Rough figures, taken from calculations and perturbed at random.

The entry for a pair made of Al-site Zn and Al-site Zn in corundum (Al2O3) records the approximate PBE0 association energy (Zn_{Al}′ + Zn_{Al}^{×} → (Zn_{Al}–Zn_{Al})′, energy released on pairing) as 0.39 eV.
If approximate r²SCAN is used for a pair made of O-site F and Al-site Zn in α-Al2O3 (R-3c, rhombohedral), the resulting association energy (F_{O}^{•} + Zn_{Al}^{×} → (F_{O}–Zn_{Al})^{•}, energy released on pairing) is 0.55 eV.
Note that the approximate HSE association energy (Si_{Al}^{•} + V_{N}′′ → (Si_{Al}–V_{N})′, energy released on pairing) for a pair made of Al-site Si and a N vacancy in 2H-AlN is 2.19 eV.
Evaluating the association energy (Fermi level at the valence band maximum, energy released on pairing) for Ca on Al's site next to Ca on Al's site in wurtzite AlN (P63mc) with approximate HSE gives -0.04 eV.
